Approximate values: calculated results with some random noise added.

System: the 1L α-In$_{2}$Se$_{3}$ (tetrahedral In down)/Cu(110) interface; functional: approximate r2SCAN+rVV10; ideal work of separation (unrelaxed): 0.8 J m-2.
For a system consisting of the 1L MoS$_{2}$/Ti(0001) interface, the approximate r2SCAN+rVV10 ideal work of separation (unrelaxed) is about 1.94 J m-2.
Modelling a-ZrO$_{2}$ with a Pt$_{3}$Mo overlayer (remark: a learned potential made the glass) with approximate r²SCAN, one finds that the work of separation W$_{sep}$ without relaxation is about 1.9 J m-2.
If you need the ideal work of separation (unrelaxed) for the 1L SnSe$_{2}$/TaN(100) interface (remark: the sheet didn't stay whole), approximate r2SCAN+rVV10 gives 3.00 J m-2.
With the approximate r²SCAN functional, the work of separation W$_{sep}$ without relaxation for a-ZrO$_{2}$ with a Hf$_{3}$Pd overlayer (remark: a learned potential made the glass) works out to about 4.51 J m-2.
For the ideal work of separation (unrelaxed) of monolayer WSSe (Se side down) on NiAl(110), approximate r2SCAN+rVV10 yields 0.18 J m-2.
The short answer is that the approximate r2SCAN+rVV10 ideal work of separation (unrelaxed) for the 1L SnSe$_{2}$/Mo(110) interface (remark: the sheet didn't stay whole) is 5.74 J m-2.
Entry for largely disordered Zn on amorphous Al2O3 with 4.5 O/nm² between them (remark: a learned potential made the glass): approximate r²SCAN work of separation W$_{sep}$ without relaxation = about 2.85 J m-2.
For the 1L GaTe/Rh(110) interface (remark: the sheet didn't stay whole), the ideal work of separation (unrelaxed) expected from approximate r2SCAN+rVV10 is about 1.94 J m-2.
